Estimates for ideal, clean interfaces

ML-predicted r2SCAN+rVV10 run on GdAlO3(001) [Pnma] on a GdTaO4(001) [P2/c] substrate finished: work of separation = 1.8 J/m²